At the ML-r²SCAN with HSE06 band edges level, Ge on the O site in BaO in P63/mmc, hexagonal (in the growth limit that most favours this defect) (remark: further charges may be stable) shows a defect formation energy E^f for a mid-gap Fermi level of 3.26 eV.